Estimated by a model fitted to DFT

## tetragonal O₂Zr in P4₂/nmc, Co hopping between interstitial positions, 3+ charge state
estimated r²SCAN results
migration barrier: 2.38 eV

## zinc-blende CdTe in F4̄3m, Ta hopping between interstitial positions, neutral charge state
surrogate r²SCAN results
migration barrier: 1.11 eV